README: all listed values are machine-learned estimates of what the stated method would give and should not be cited as calculations or measurements. Some random noise has been added.

Modelling Bi(0001) in contact with MgB-terminated MgB2(10-14) (aluminium diboride type) across an interface containing 2.9e14 O atoms per square centimetre (remark: not checked against measurements) with surrogate r2SCAN meta-GGA, one finds that the work of separation (relaxed separated slabs minus the joined interface, per unit area, with the impurity on its preferred side) is 0.5 J/m².
We consider the interface between Cu(111) and Hf-terminated HfB2(0001) (aluminium diboride type) containing Si at 9.2 atoms per nm² (remark: this method has passed no lab check, and failed one on pairs that react), for which the surrogate r2SCAN+rVV10 relaxed separation energy per unit area is 2.8 J/m².
For a system consisting of the Al3Sc(111)-on-WSi2(001) (molybdenum disilicide type) interface carrying Zr at a dose of 9.7e14 cm^-2 (remark: not checked against measurements), the surrogate r2SCAN meta-GGA relaxed separation work is about 2.98 J/m².
The surrogate r2SCAN meta-GGA number for the relaxed interfacial work of separation of Mo(110)/ZrO2(101) (tetragonal zirconia structure) with Cl at 0.70 monolayer coverage between film and substrate (remark: not checked against measurements) is 0.1 J/m².
The entry for the Pt(111)/CeO2(111) (fluorite type) stack with 0.15 ML of H between the layers (remark: this method failed a lab check: a work of adhesion's change between two substrates) records the surrogate r2SCAN+rVV10 relaxed separation energy per unit area as 1.1 J/m².
Note on Cr(110) on NiGe(210) (MnP type) with B at 11.0 atoms per nm² where the two meet (remark: not checked against measurements): work of adhesion (energy per area to part the interface into relaxed surfaces, leaving the impurity where the energy is lower) with surrogate r2SCAN meta-GGA is 2.6 J/m².
In the case of the In(101)/Mo-terminated Mo2B(001) (CuAl2 type) interface with 0.30 ML of F (remark: this method has passed no lab check, and failed one on pairs that react), the work of separation after relaxation from surrogate r2SCAN+rVV10 is about 2.0 J/m².
Estimated film-substrate work of separation (including relaxation, with the impurity remaining on the surface where it is more stable) for Rh(111) deposited over 1.0e15 Al atoms per square centimetre on PtSi(011) (MnP type) (remark: not checked against measurements) (surrogate r2SCAN meta-GGA): about 2.61 J/m².
The surrogate r2SCAN+rVV10 functional places the work of separation after relaxation for Ta(110) on In2O3(110) (bixbyite structure) with 4.1 atoms of N per square nanometre where the two meet (remark: this method failed a lab check: a work of adhesion's change between two substrates) at about 2.5 J/m².
For the work of separation (relaxed separated slabs minus the joined interface, per unit area, with the impurity on its preferred side) for ZnO(11-20) (wurtzite type) covered first with 12.6 atoms/nm² of F and then with Pt(111) (remark: this method failed a lab check: a work of adhesion's change between two substrates), the surrogate r2SCAN+rVV10 value is about 1.6 J/m².
